Machine-learning estimates, not calculations

At the surrogate r2SCAN+rVV10 level, I4/mcm Ba3SiO5(112) on I-42m Cu2ZnGeS4(110) shows an ideal work of separation of 0.9 J/m2.